Output of a DFT surrogate for materials that may not exist (not simulated directly)

SnCa3Ge4P4 (space group P4/nmm, No. 129) | ML-DFT-r2SCAN | intrinsic resistivity at 300 K 36.7 uOhm cm
PdBa4P (space group C2/m, No. 12) | ML-DFT-PBEsol | intrinsic resistivity at 300 K 59 uOhm cm